Surrogate-model predictions

formula & space group & case & method & remark & result \\
\hline
monoclinic HfO2 & P21/c & Nb_Hf-Mn_i pair & surrogate HSE06 & shallow levels aren't counted & +3/+2 charge-state transition energy above the VBM 2.4 eV \\
rock-salt MgO & - & Mg_O-Co_i pair & estimated HSE06 & shallow levels aren't counted & +6/+5 thermodynamic level (from VBM) 1.75 eV \\
4H-SiC & P63mc & In_C-V_Si pair & estimated HSE06 & shallow levels aren't counted & +1/0 level relative to the VBM 1.21 eV \\
sinoite (Si2N2O) & - & Ge_Si-Zn_Si pair & ML-predicted HSE06 & shallow levels aren't counted & 0/-1 charge-state transition energy above the VBM 1.08 eV \\
wurtzite AlN & - & Na interstitial beside interstitial H & ML-predicted HSE06 & shallow levels aren't counted & thermodynamic charge transition level (+2/0) from the valence band 2.62 eV \\
α-quartz SiO2 & - & nearest-neighbour pair of As occupying one Si site and I at a site normally held by O & surrogate HSE06 & shallow levels aren't counted & transition level for 0/-1 relative to the VBM 7.17 eV \\
monoclinic ZrO2 & - & W occupying one Zr site and C substituting for O side by side & ML-HSE06 & shallow levels aren't counted & E(+6/+4) − E_VBM 2.24 eV \\
wurtzite GaN & - & one W atom in place of a host Ga atom in the first coordination shell of an extra Li atom between lattice sites & ML-predicted HSE06 & shallow levels aren't counted & transition level above valence band (+1/0) 2.96 eV \\
β-Ga2O3 & - & Ge substituting for Ga with the Ga interstitial as its nearest neighbour & ML-HSE06 & shallow levels aren't counted & +2/0 level, VBM-referenced 4 eV \\
cubic diamond (C) & - & single Sn atom replacing C paired with one Ni atom in an interstitial position at nearest-neighbour distance & ML-HSE06 & shallow levels aren't counted & (+1/0) level measured from the valence band maximum 2.1 eV \\
alpha-Al2O3 & R-3c & nearest-neighbor pair of a Mo_Al substitution and substitutional Fe on the Al sublattice & ML-HSE06 & shallow levels aren't counted & transition level above valence band (-3/-4) 8.06 eV \\
InGaZnO4 & P2/m & Hf_In-O_Ga complex, an ordered alloy & ML-HSE06 & shallow levels aren't counted & location of ε(+1/0) above the valence band edge 2.17 eV \\
cubic In2O3 & - & Sc_In-Ni_i complex & surrogate HSE06 & shallow levels aren't counted & transition level above valence band (+2/+1) 2.11 eV \\
Hf0.5Zr0.5O2 in hafnia's polar orthorhombic form, with Hf and Zr in alternate (001) planes & - & Al at a site normally held by Hf paired with P substituting for O at nearest-neighbour distance & surrogate HSE06 & shallow levels aren't counted & transition level for +4/+2 relative to the VBM 2.48 eV \\
diamond cubic Si & Fd-3m & first-neighbour pair formed by the Ni interstitial and one N atom in an interstitial position & ML-HSE06 & shallow levels aren't counted & ε(+1/0) − E_V 0.5 eV \\
zinc-blende GaAs & - & Be_Ga-W_Ga pair & ML-estimated HSE06 & shallow levels aren't counted & +1/0 thermodynamic level (from VBM) 0.65 eV \\
rutile GeO2 & - & As on Ge's site next to S on O's site & ML-estimated HSE06 & shallow levels aren't counted & +5/+3 thermodynamic level (from VBM) 0.22 eV \\
zinc-blende ZnSe & F-43m & C on Se's site next to interstitial Li & surrogate HSE06 & shallow levels aren't counted & transition level for +1/0 relative to the VBM 0.19 eV \\
hexagonal La2O3 & P-3m1 & Hf on La's site next to Mn on La's site & surrogate HSE06 & shallow levels aren't counted & ε(+3/+2) referenced to the valence band edge 0.7 eV \\
hafnon, HfSiO4 & - & Te occupying one O site in the first coordination shell of Sn at a site normally held by Si & ML-estimated HSE06 & shallow levels aren't counted & ε(+3/+2) above the valence band maximum 0.88 eV \\
zinc-blende SiGe & - & complex of the Bi-on-Si substitution and K occupying one Si site at nearest-neighbour separation, an ordered alloy & estimated HSE06 & shallow levels aren't counted & transition level above valence band (+1/0) 0.21 eV \\